PtSnSeS3 (Pmn21) by ML-r²SCAN+rVV10 shifted to the HSE06 gap -> efficiency of an ideal solar cell 0.5 μm thick by direct absorption 17.7 %
Cs<sub>2</sub>MnN<sub>4</sub>W (Cm) by ML-r2SCAN -> reflectance (633 nm) 22.4 %
CoGeSe (P21) by ML-r2SCAN -> distance to the next valence band 0.196 eV
BeSe<sub>4</sub>Zn<sub>3</sub> (P-43m), substitutional fluorine impurity at the selenium site, at the chemical potential limit most favorable to the defect by ML-r²SCAN with HSE06 band edges (remark: further charges may be stable) -> formation energy with Fermi level at valence band top (charge +1) 0.70 eV
NiRhPt14 (P4/mmm) by ML-r2SCAN -> cohesive energy with spin-orbit coupling 5.15 eV/atom
F<sub>4</sub>Zr (P2<sub>1</sub>2<sub>1</sub>2<sub>1</sub>) by ML-r²SCAN+rVV10 and r²SCAN -> size of hydrostatic d 0.00 pC/N
H<sub>8</sub>N<sub>2</sub>O<sub>2</sub>Si<sub>4</sub>Te (P-1) by ML-r²SCAN+rVV10 shifted to the HSE06 gap -> refractive index at long wavelengths 1.79
Gd2GeTaN5 (Cmc21) by ML-r2SCAN -> estimated gap slope with log volume 1.23 eV
BiRbSeTe (P2<sub>1</sub>2<sub>1</sub>2<sub>1</sub>) by ML-r²SCAN+rVV10 -> distance to the next valence band 0.003 eV
sperrylite (As<sub>2</sub>Pt) by ML-r2SCAN -> birefringence 0.000
K<sub>2</sub>S<sub>4</sub>SnSr (I-42m) by ML-r²SCAN+rVV10 -> density 3.14 g/cm³
Mg3In4Ga (C2/m) by ML-r2SCAN -> reflectance (450 nm) 86.7 %